Machine-learning estimates, not calculations

Calculations on hexagonal Cr₂AlC (0001) on top of orthorhombic SrCaGe (100) with ML-estimated r²SCAN+rVV10 (remark: this method failed a lab check: work of separation) yield an interfacial work of separation of 1.29 J m⁻².
With ML-estimated r²SCAN+rVV10, we obtain for hexagonal CaIn₂P₂ (101̄0) on top of NaCl-type LiI (100) an interfacial work of separation of 0.35 J m⁻².
With ML-estimated r²SCAN+rVV10, we obtain for hexagonal Al₅C₃N (0001) on top of InSe (0001) (P6̄m2) an interfacial work of separation of 0.27 J m⁻².
Calculations on Pm-3n V3Sb(100) on P63/mmc Cr2AlC(0001) with ML-estimated r²SCAN+rVV10 yield an interfacial work of separation of 4.52 J m⁻².